MnZrO3 (No. 2), calculated at 300 K by ML-r2SCAN+U => lattice contribution to thermal conductivity in the isotopically pure limit 5.1 W/(m·K)